LaTi/Al<sub>2</sub>O<sub>3</sub> stack by ML-DFT (r2SCAN) (remark: a learned potential made the glass; this method failed a lab check) => effective work function 3.4 eV
Ca<sub>3</sub>Ti/Al<sub>2</sub>O<sub>3</sub> stack by ML-DFT (r2SCAN) (remark: a learned potential made the glass; this method failed a lab check) => effective work function 3.3 eV
Mo<sub>3</sub>W/HfO<sub>2</sub> stack, with 7 O/nm² at the interface by ML-DFT (r2SCAN) (remark: a learned potential made the glass; this method failed a lab check) => effective work function 4.3 eV
Sc<sub>3</sub>Pt/SiO<sub>2</sub> stack by ML-DFT (r2SCAN) (remark: a learned potential made the glass; this method failed a lab check) => effective work function 3.3 eV
crystalline HfTa/Al<sub>2</sub>O<sub>3</sub> stack, with 7 O/nm² at the interface by ML-DFT (r2SCAN) (remark: a learned potential made the glass; this method failed a lab check) => effective work function 3.5 eV
crystalline AlW/Al<sub>2</sub>O<sub>3</sub> stack by ML-DFT (r2SCAN) (remark: a learned potential made the glass; this method failed a lab check) => effective work function 3.9 eV
crystalline Ir<sub>3</sub>Cu/SiO<sub>2</sub> stack by ML-DFT (r2SCAN) (remark: a learned potential made the glass; this method failed a lab check) => effective work function 5.0 eV
NiZr on amorphous HfO2 by ML-DFT (r2SCAN) (remark: a learned potential made the glass; this method failed a lab check) => effective work function 3.6 eV
CoMg on amorphous SiO2 by ML-DFT (r2SCAN) (remark: a learned potential made the glass; this method failed a lab check) => effective work function 3.3 eV
IrOs/ZrO<sub>2</sub> stack by ML-DFT (r2SCAN) (remark: a learned potential made the glass; this method failed a lab check) => effective work function 4.6 eV
Zn<sub>3</sub>Ir/ZrO<sub>2</sub> stack by ML-DFT (r2SCAN) (remark: a learned potential made the glass; this method failed a lab check) => effective work function 3.9 eV
RuPb/Al<sub>2</sub>O<sub>3</sub> stack by ML-DFT (r2SCAN) (remark: a learned potential made the glass; this method failed a lab check) => effective work function 4.1 eV
Sn3Zr on amorphous SiO2 by ML-DFT (r2SCAN) (remark: a learned potential made the glass; this method failed a lab check) => effective work function 4.2 eV
V<sub>3</sub>W/ZrO<sub>2</sub> stack, with 7 O/nm² at the interface by ML-DFT (r2SCAN) (remark: a learned potential made the glass; this method failed a lab check) => effective work function 4.1 eV
crystalline Pt<sub>3</sub>Mo/HfO<sub>2</sub> stack by ML-DFT (r2SCAN) (remark: a learned potential made the glass; this method failed a lab check) => effective work function 4.9 eV
AgRu/ZrO<sub>2</sub> stack by ML-DFT (r2SCAN) (remark: a learned potential made the glass; this method failed a lab check) => effective work function 4.1 eV
Cd<sub>3</sub>Y/Al<sub>2</sub>O<sub>3</sub> stack by ML-DFT (r2SCAN) (remark: a learned potential made the glass; this method failed a lab check) => effective work function 3.6 eV
largely disordered CaCd/ZrO<sub>2</sub> stack by ML-DFT (r2SCAN) (remark: a learned potential made the glass; this method failed a lab check) => effective work function 3.5 eV
Hf<sub>3</sub>Mo/HfO<sub>2</sub> stack, with 7 O/nm² at the interface by ML-DFT (r2SCAN) (remark: a learned potential made the glass; this method failed a lab check) => effective work function 3.5 eV
W<sub>3</sub>Cd/ZrO<sub>2</sub> stack, with 7 O/nm² at the interface by ML-DFT (r2SCAN) (remark: a learned potential made the glass; this method failed a lab check) => effective work function 4.5 eV
PtPd on amorphous HfSiO4 by ML-DFT (r2SCAN) (remark: a learned potential made the glass; this method failed a lab check) => effective work function 5.3 eV
crystalline ZrAlC<sub>2</sub>/ZrO<sub>2</sub> stack by ML-DFT (r2SCAN) (remark: a learned potential made the glass; this method failed a lab check) => effective work function 3.7 eV
ScNi/HfO<sub>2</sub> stack by ML-DFT (r2SCAN) (remark: a learned potential made the glass; this method failed a lab check) => effective work function 3.4 eV
crystalline Ir<sub>3</sub>Ag/Al<sub>2</sub>O<sub>3</sub> stack, with 2 O/nm² at the interface by ML-DFT (r2SCAN) (remark: a learned potential made the glass; this method failed a lab check) => effective work function 5.5 eV